indium tantalate in No. 13, Cr at the Ta position / ML-hybrid DFT (HSE06) (remark: further charges may be stable) / acceptor level (0/1-) above E_v: 1.91 eV
SrLi₂GeS₄ in No. 146, Ge-on-Li antisite defect / ML-hybrid DFT (HSE06) (remark: further charges may be stable) / donor level (1+/0) above E_v: 2.58 eV
titania in No. 60, Ru at the O position, in the growth regime where the defect forms most readily / ML-r2SCAN with HSE06 band edges (remark: further charges may be stable) / midgap formation energy: 1.30 eV
Rh3Te2 on 3C-SiC(001) / ML-r2SCAN with HSE06 band edges (remark: this method failed a lab check) / Schottky barrier to the conduction band: 0.70 eV
V₈Ti₇SiO₂₈ in No. 1 / ML-hybrid DFT (HSE06) / formation energy per atom: -2.90 eV atom⁻¹
Nb₂O₅(111) (B-type pentoxide type) covered by Ni(111) / ML-r2SCAN+rVV10 with HSE06 band edges / Schottky barrier to the conduction band: 0.59 eV
Bi₂Y₃Te(0001) in No. 164 / ML-r2SCAN+rVV10 / surface energy γ: 1.08 J/m^2
iron sesquioxide in No. 56, neutral missing O atom, μ_O at the O-rich limit / ML-DFT (r2SCAN) / defect formation energy: 3.54 eV